Values estimated by a neural network

We ran ML-DFT (r2SCAN) on a-Co39B35H17Si9 (ρ = 1.457 g/cm³) (remark: a learned potential made the glass) and found that its static dielectric constant is 12.0.